BaCu2Se2 in Pnma, neutral Cu vacancy, Cu-rich | ML-r²SCAN+rVV10 | formation enthalpy -0.24 eV
tetragonal Pt3PdNi2 (101) in P4/mmm | ML-RPBE | adsorption energy of atomic carbon at the GGA-RPBE level 2.22 eV